Learned estimates of DFT results

RbNaI2 in R-3m; ML-HSE06; predicted energy gap: 4.70 eV